Machine-learning estimates, not calculations

We ran surrogate HSE06 on Cu substituting for Sc next to Ga in place of one Sc atom in cubic Sc2O3 (remark: shallow levels aren't counted) and found that its +1/0 thermodynamic level (from VBM) is 0.73 eV.
We ran ML-HSE06 on interstitially diffusing Se carrying total charge 0 in AlAs (zinc-blende) and found that its migration barrier is 1.21 eV.
When manganese in place of one gallium atom beside a Ga_Sb substitution in zinc-blende GaSb is calculated with estimated HSE06, the binding energy in the neutral charge state is 0.61 eV.
We ran ML-predicted HSE06 on an As atom occupying a Ga site paired with a W_Ga substitution in zinc-blende GaAs (remark: shallow levels aren't counted) and found that its transition level for +2/+1 relative to the VBM is 0.51 eV.
We ran ML-predicted HSE06 on Zr on the Be sublattice paired with a vacancy on the O sublattice at nearest-neighbour distance in bromellite (BeO) and found that its binding energy evaluated at the valence band's top is -1.92 eV.
When an extra, interstitial Ni atom beside Sn substituting for Si in 4H-SiC (P63mc) is calculated with surrogate HSE06 (remark: shallow levels aren't counted), the +2/+1 charge-state transition energy above the VBM is 0.12 eV.
We ran estimated HSE06 on F on O's site next to Re on In's site in bixbyite In2O3 (Ia-3) (remark: shallow levels aren't counted) and found that its ε(+4/+3) above the valence band maximum is 1.58 eV.
We ran ML-estimated HSE06 on Hf on Zr's site next to Se on O's site in monoclinic ZrO2 and found that its charge-neutral pair binding energy is -0.01 eV.
We ran estimated HSE06 on the F_O-Ga_i complex in monoclinic Ga2O3 and found that its Fermi-level-dependent binding energy at mid-gap is -1.16 eV.
We ran ML-predicted HSE06 on the Zn_Al substitutional defect directly beside the Cr_i defect in α-Al2O3 (remark: shallow levels aren't counted) and found that its ε(+2/+1) above the valence band maximum is 2.19 eV.
When Sr at a site normally held by Hf next to a single Be interstitial in HfO2 (Pca21) is calculated with ML-HSE06, the binding energy (positive if they attract) (Sr_Hf(-2) + Be_i(-2) → Sr_Hf–Be_i(-4)) is -0.03 eV.
When vacancy-assisted Ca on B sites (with V_B) [-4] in BN (F-43m) (zinc-blende) is calculated with surrogate r2SCAN, the kinetic barrier to long-range diffusion is 3.48 eV.
When Ge at a Si site next to Re replacing a Si atom in β-Si3N4 (P63/m) is calculated with ML-estimated HSE06 (remark: shallow levels aren't counted), the +1/0 thermodynamic level (from VBM) is 2.84 eV.
When Sn_Zn + V_Zn complex, q = -2 in zinc-blende ZnS is calculated with surrogate r2SCAN, the migration enthalpy is 1.56 eV.
When Ru_int(0) in Cu2O (Pn-3m) (cuprite) is calculated with ML-r2SCAN, the long-range migration barrier is 0.92 eV.
We ran ML-estimated HSE06 on interstitial Cu adjacent to the F_i defect in wurtzite GaN (P63mc) and found that its E_B (neutral) is 3.45 eV.
When As interstitial in charge state +1 in ZrSiO4 (zircon-type) is calculated with surrogate r2SCAN, the activation energy for migration is 0.64 eV.
When F on O's site next to interstitial vanadium (V, which isn't a vacancy) in tetragonal SrTiO3 (I4/mcm) is calculated with surrogate DFT-HSE06, the binding energy E_b (F(O)^• + vanadium(i)^• ⇌ (F(O)-vanadium(i))^••, > 0 is attractive) is -0.06 eV.
When the Cu_i-Fe_i pair in α-quartz SiO2 is calculated with ML-estimated HSE06 (remark: shallow levels aren't counted), the charge transition level (+4/+3) below the conduction band minimum is 7.46 eV.
When the first-neighbour pair formed by H at an interstitial site and substitutional La on the Sn site in tetragonal rutile SnO2 is calculated with ML-HSE06, the pair binding energy for a Fermi level at the valence band's top is 0.23 eV.
When the Si-on-In substitution paired with a single Mg atom replacing In at nearest-neighbour distance in CuAu-I ordered InGaAs2 (an ordered alloy) is calculated with surrogate HSE06, the binding energy evaluated at the conduction band's bottom is 0.27 eV.
When a nearest-neighbor pair of substitutional S on the P sublattice and F at a P site in zinc-blende InP (F-43m) is calculated with ML-HSE06, the defect-pair binding energy for F_P(+2) + S_P(+1) → F_P–S_P(+3) is -0.4 eV.
We ran ML-predicted HSE06 on the B_Ga-V_Ga pair in zinc-blende GaP (F-43m) (remark: shallow levels aren't counted) and found that its transition level above valence band (-1/-2) is 0.82 eV.
We ran ML-predicted HSE06 on a single Fe atom replacing Si as a nearest neighbour of Al occupying one Si site in HfSiO4 (I41/amd) and found that its reaction energy gain for Al_Si(0) + Fe_Si(+1) → Al_Si–Fe_Si(+1) is 0.68 eV.